* scandium trialuminide (110)/SrCuAs(11-20) Schottky contact: ML-r²SCAN+rVV10 with HSE06 band edges (remark: this method failed a lab check) n-type SBH 0.42 eV